Estimates for ideal, clean interfaces

{"formula": "MoSi₂(101) on top of Pt₅Se₄(001)", "xc": "estimated r2SCAN+rVV10", "interface separation energy [J/m2]": 1.79}
{"formula": "Pmmn Cu3Al(021) on P6/mmm ThIr5(10-10)", "xc": "estimated r2SCAN+rVV10", "interface separation energy [J/m2]": 4.28}
{"formula": "PtSn₂(110) on top of MnIr(101)", "xc": "estimated r2SCAN+rVV10", "interface separation energy [J/m2]": 2.59}
{"formula": "film of Ca(001) on polar orthorhombic hafnia-structured ZrO₂(110)", "xc": "estimated r2SCAN+rVV10", "remark": "this method failed a lab check: a work of adhesion's change between two substrates", "work of interfacial separation per unit area [J/m2]": 1.67}
{"formula": "AcH₂(110) on top of AgInS₂(101)", "xc": "estimated r2SCAN+rVV10", "remark": "this method failed a lab check: work of separation", "interface separation energy [J/m2]": 1.84}
{"formula": "Fm-3m HfN(100) on Fm-3m RbI(100)", "xc": "estimated r2SCAN+rVV10", "remark": "this method failed a lab check: work of separation", "interface separation energy [J/m2]": 0.43}
{"formula": "P4/nmm SrTiN2(001) on Cmc21 ZrGeTe4(010)", "xc": "estimated r2SCAN+rVV10", "interface separation energy [J/m2]": 0.46}
{"formula": "Ba₂ZnSb₂(010) on top of SiO₂(001) (I-42d)", "xc": "estimated r2SCAN+rVV10", "interface separation energy [J/m2]": 2.08}
{"formula": "Ra(100) on top of FePt(100)", "xc": "estimated r2SCAN+rVV10", "interface separation energy [J/m2]": 2.57}
{"formula": "Fe₂O₃(10-11) on top of HoN(100)", "xc": "estimated r2SCAN+rVV10", "interface separation energy [J/m2]": 1.87}
{"formula": "NbIr(110) on top of tetragonal BaTiO₃(110)", "xc": "estimated r2SCAN+rVV10", "remark": "this method failed a lab check: work of separation", "interface separation energy [J/m2]": 2.18}
{"formula": "monoclinic MoTe₂(001) on top of NbIr₃(110)", "xc": "estimated r2SCAN+rVV10", "interface separation energy [J/m2]": 2.02}